Estimates, from a fitted model

Columns: ML-estimated thermal conductivity k [W/(cm K)]; ML-estimated Debye temperature [kelvin]; ML-estimated highest zone-center phonon frequency [cm⁻¹]; ML-estimated CTE [10⁻⁶/K]; ML-estimated formation energy [eV per atom]
Cd0.1Mn0.9Te | 0.016 183 198 10.5 -0.53
Mg8Ir3C2O18 | 0.036 481 1262 9.9 -2.17
ZrAlAgSe4 (I-4) | 0.0074 193 348 9.6 -1.05
CeOSbSe1.8S0.2 | 0.0067 217 443 14.5 -1.80
La3Al5O12 | 0.068 576 876 7.9 -3.62
AuSBr | 0.011 121 417 27.1 -0.11
Eu3BS3O3 | 0.026 298 831 11.4 -2.63
NdAgGe2 | 0.15 295 217 14.7 -0.59
ZrNiGe | 0.067 444 286 10.0 -0.84
PbO0.93Se0.07 (Fm-3m) | 0.015 165 438 18.5 -1.10
Cs2SnTe0.3Se2.7 | 0.0040 120 260 26.9 -1.07
Pb0.97Co0.03O1.968 | 0.09 300 657 4.8 -0.96
Bi3FeMo2S12 | 0.016 211 448 12.2 -0.46
Gd0.99Fe0.01VO4 | 0.08 398 878 4.7 -3.15
Ge2Mn2Se9Sm2 | 0.011 226 270 11.3 -1.09
Zn5Sb3O12F | 0.031 420 848 9.0 -1.81